Formula, Symmetry, Theory, Energy of formation [eV per atom]
Y2Hf5Zn2In5Cu2, Pmmm, ML-r2SCAN meta-GGA, -0.3
Bi2Sb, "P-3m1, trigonal", ML-r2SCAN+rVV10, 0.0